Machine-learning estimates, not calculations

cubic InP(110) on top of rhombohedral NaHF2(01-12) / ML-estimated r2SCAN+rVV10 / interface separation energy: 0.35 J/m2
tetragonal Rb2CaH4(001) on top of tetragonal PrOCl(001) / ML-estimated r2SCAN+rVV10 / interface separation energy: 0.17 J/m2